{"compound": "trigonal BaLa₄Si₃O₁₃ (0001)", "space_group": "#147", "method": "ML-r²SCAN", "ionization potential [eV]": 5.06}